Surrogate-model predictions

compound & method & interfacial work of separation [J/m2] \\
\hline
Cmc21 Ge2ON2(110) on Pbcn MgNb2O6(100) & surrogate r2SCAN+rVV10 & 1.71 \\
orthorhombic WTe$_{2}$(001)/hexagonal Lu(10-11) stack & surrogate r2SCAN+rVV10 & 1.96 \\